Learned estimates of DFT results (not simulated directly).

When a substitutional yttrium impurity at the oxygen site (Y_O) in C10H15N3OS (space group P-1, No. 2) is calculated with ML-DFT-HSE06 (remark: further charges may be stable), the (+1/0) level relative to the valence band maximum is 2.15 eV.
When antisite oxygen on the chlorine sublattice (O_Cl) in ZnWO3Cl2 (space group Cmcm, No. 63) is calculated with ML-r2SCAN with HSE06 band edges (remark: further charges may be stable), the (+1/0) level relative to the valence band maximum is 1.00 eV.
We ran ML-r2SCAN with HSE06 band edges on a substitutional tantalum impurity at the nitrogen site (Ta_N) in calcium bismuth nitride Ca3BiN (space group Pm-3m, No. 221) (remark: further charges may be stable) and found that its (+1/0) level relative to the valence band maximum is 0.42 eV.
We ran ML-r2SCAN with HSE06 band edges on a substitutional zirconium impurity at the scandium site (Zr_Sc) in scandium tungsten oxide Sc2WO6 (space group P42/mnm, No. 136) (remark: further charges may be stable) and found that its (+1/0) level relative to the valence band maximum is 3.16 eV.
When the oxygen vacancy (V_O) in RaGeTeO6 (space group P-6c2, No. 188) is calculated with ML-DFT-HSE06 (remark: further charges may be stable), the (+1/0) level relative to the valence band maximum is 2.28 eV.
We ran ML-DFT-HSE06 on As on Be's site in Be2Al3As3Te2 (space group Imm2) (remark: further charges may be stable) and found that its (+1/0) level relative to the valence band maximum is 1.16 eV.
When Ge on Bi's site in DyBi2O4I (space group P4/mmm) is calculated with ML-DD-RSH-CAM (remark: further charges may be stable; 4f levels left out), the (+1/0) level relative to the valence band maximum is 1.18 eV.
When F on O's site in BaCO3 (space group Pnma) is calculated with ML-DD-RSH-CAM (remark: further charges may be stable), the (+1/0) level relative to the valence band maximum is 5.30 eV.
We ran ML-r2SCAN with HSE06 band edges on Cl on O's site in ZrOS (space group P213) (remark: further charges may be stable) and found that its (+1/0) level relative to the valence band maximum is 3.40 eV.
When Al on Be's site in BeCO3 (space group P4122) is calculated with ML-r2SCAN with HSE06 band edges (remark: further charges may be stable), the (+1/0) level relative to the valence band maximum is 5.34 eV.
We ran ML-DFT-HSE06 on an interstitial hydrogen atom (H_i) in cadmium phosphide CdP2 (space group P41212, No. 92) (remark: further charges may be stable) and found that its (+1/0) level relative to the valence band maximum is 1.43 eV.
When a substitutional lithium impurity at the zinc site (Li_Zn) in zinc selenide ZnSe (space group F-43m, No. 216) is calculated with ML-DD-RSH-CAM (remark: further charges may be stable), the (+1/0) level relative to the valence band maximum is 0.09 eV.
When the oxygen vacancy (V_O) in Sc2TeO6 (space group P42/mnm, No. 136) is calculated with ML-DD-RSH-CAM (remark: further charges may be stable), the (+1/0) level relative to the valence band maximum is 3.08 eV.
When a substitutional selenium impurity at the fluorine site (Se_F) in lithium gold fluoride LiAuF4 (space group C2/c, No. 15) is calculated with ML-r2SCAN with HSE06 band edges (remark: further charges may be stable), the (+1/0) level relative to the valence band maximum is 2.00 eV.
When antisite sulfur on the zinc sublattice (S_Zn) in AgZnPS4 (space group Pna21, No. 33) is calculated with ML-r2SCAN with HSE06 band edges (remark: further charges may be stable), the (+1/0) level relative to the valence band maximum is 0.48 eV.
When antisite selenium on the zinc sublattice (Se_Zn) in Zn2TeSe (space group I-42d, No. 122) is calculated with ML-r2SCAN+rVV10 with HSE06 band edges (remark: further charges may be stable), the (+1/0) level relative to the valence band maximum is 0.38 eV.
We ran ML-DFT-HSE06 on a substitutional oxygen impurity at the silicon site (O_Si) in Si5As2 (space group C2/m, No. 12) (remark: further charges may be stable) and found that its (+1/0) level relative to the valence band maximum is 0.16 eV.
When a substitutional chlorine impurity at the sulfur site (Cl_S) in Si3Se5S (space group P42/m, No. 84) is calculated with ML-r2SCAN+rVV10 with HSE06 band edges (remark: further charges may be stable), the (+1/0) level relative to the valence band maximum is 1.52 eV.
We ran ML-r2SCAN+rVV10 with HSE06 band edges on a substitutional fluorine impurity at the selenium site (F_Se) in sodium selenide Na2Se (space group Fm-3m, No. 225) (remark: further charges may be stable) and found that its (+1/0) level relative to the valence band maximum is 2.57 eV.
We ran ML-DFT-HSE06 on F on S's site in Ca5SeS4 (space group C2/m) (remark: further charges may be stable) and found that its (+1/0) level relative to the valence band maximum is 3.22 eV.
When Si on P's site in HgZn3Si21P3 (space group P-31m) is calculated with ML-r2SCAN+rVV10 with HSE06 band edges (remark: further charges may be stable), the (+1/0) level relative to the valence band maximum is 0.01 eV.
We ran ML-r2SCAN with HSE06 band edges on a substitutional fluorine impurity at the selenium site (F_Se) in Cs2Y6TiSe7S3 (space group P21/c, No. 14) (remark: further charges may be stable) and found that its (+1/0) level relative to the valence band maximum is 1.21 eV.
When P on S's site in NaTbS2 (space group R-3m) is calculated with ML-DFT-HSE06 (remark: further charges may be stable; 4f levels left out), the (+1/0) level relative to the valence band maximum is 0.84 eV.
When a substitutional vanadium impurity at the scandium site in scandium tantalum oxide ScTaO4 (space group P2/c, No. 13) is calculated with ML-r2SCAN with HSE06 band edges (remark: further charges may be stable), the (+1/0) level relative to the valence band maximum is 2.88 eV.
When antisite zinc on the arsenic sublattice (Zn_As) in Zn4O(AsO4)2 (space group P21/c, No. 14) is calculated with ML-r2SCAN with HSE06 band edges (remark: further charges may be stable), the (+1/0) level relative to the valence band maximum is 0.70 eV.
When Ca on Ag's site in AgCuAl2S4 (space group I-42m) is calculated with ML-DFT-HSE06 (remark: further charges may be stable), the (+1/0) level relative to the valence band maximum is 2.47 eV.
We ran ML-r2SCAN+rVV10 with HSE06 band edges on the arsenic vacancy (V_As) in scandium gallium arsenide ScGaAs2 (space group Pna21, No. 33) (remark: further charges may be stable) and found that its (+1/0) level relative to the valence band maximum is 0.82 eV.
When V on Ca's site in Ca2LaNbO6 (space group R3) is calculated with ML-DFT-HSE06 (remark: further charges may be stable), the (+1/0) level relative to the valence band maximum is 3.80 eV.
We ran ML-r2SCAN with HSE06 band edges on Cl on O's site in Cd2PbO4 (space group P4122) (remark: further charges may be stable) and found that its (+1/0) level relative to the valence band maximum is 1.46 eV.
When La on Ca's site in Ca3Al3NbSi2O14 (space group P321) is calculated with ML-DFT-HSE06 (remark: further charges may be stable), the (+1/0) level relative to the valence band maximum is 4.47 eV.
When a substitutional holmium impurity at the magnesium site (Ho_Mg) in MgGeO3 (space group C2/c, No. 15) is calculated with ML-r2SCAN with HSE06 band edges (remark: further charges may be stable; 4f levels left out), the (+1/0) level relative to the valence band maximum is 4.40 eV.
We ran ML-DFT-HSE06 on a substitutional lanthanum impurity at the strontium site (La_Sr) in SrCuBS4 (space group I4/mcm, No. 140) (remark: further charges may be stable) and found that its (+1/0) level relative to the valence band maximum is 1.14 eV.